Estimates for ideal, clean interfaces

Within estimated r²SCAN+rVV10, Pmn21 Ag3AsS4(010) on P21/m PbTi3O7(001) is found to have an ideal work of separation of 0.6 J/m2.
Within estimated r²SCAN+rVV10, R-3c LaAlO3(10-14) on Pnma NaMgF3(001) is found to have an ideal work of separation of 2.4 J/m2.
tetragonal TiAl₃(001)/tetragonal Ba₂ZrO₄(001) was studied in estimated r²SCAN+rVV10 (remark: this method failed a lab check: work of separation), where its ideal work of separation equals 1.1 J/m2.
Within estimated r²SCAN+rVV10, hexagonal Nb₂GaC(101̄0)/rhombohedral BaSiF₆(112̄0) (remark: this method failed a lab check: work of separation) is found to have an ideal work of separation of 0.3 J/m2.
Pnma HfSi(001) on Fm-3m Al(100) was studied in estimated r²SCAN+rVV10, where its ideal work of separation equals 2.2 J/m2.
Within estimated r²SCAN+rVV10, hexagonal AuSn(0001)/hexagonal Re(101̄1) is found to have an ideal work of separation of 3.3 J/m2.
tetragonal TaP(001)/bcc Cs(110) was studied in estimated r²SCAN+rVV10, where its ideal work of separation equals 0.9 J/m2.
Within estimated r²SCAN+rVV10, tetragonal Zr₃Te(110)/body-centered tetragonal In(101) is found to have an ideal work of separation of 3.1 J/m2.
Within estimated r²SCAN+rVV10, Pnma TlAgTe(001) on P42/mnm SnO2(101) is found to have an ideal work of separation of 0.9 J/m2.
bcc W(100)/hexagonal Ba₄Ta₂O₉(101̄0) was studied in estimated r²SCAN+rVV10 (remark: this method failed a lab check: work of separation), where its ideal work of separation equals 0.9 J/m2.
orthorhombic NbB(111)/tetragonal TiAl₃(001) was studied in estimated r²SCAN+rVV10, where its ideal work of separation equals 4.2 J/m2.
hexagonal YB₂(112̄0)/cubic Fe(110) was studied in estimated r²SCAN+rVV10, where its ideal work of separation equals 3.4 J/m2.